ML estimates for known or invented materials (not calculations):

[ML-HSE06+SOC] In0.9375Ga0.0625As/In0.625Al0.0625Ga0.3125As on InAs(001) (remark: this method failed a lab check): valence band offset ΔE_v (positive if lower in In0.625Al0.0625Ga0.3125As) = -0.08 eV
[ML-HSE06+SOC] InAs/GeSn (Sn content 6.25%) heterojunction, strained to InP (001) (remark: this method failed a lab check): valence band offset ΔE_v (positive if lower in Ge0.9375Sn0.0625) = -0.49 eV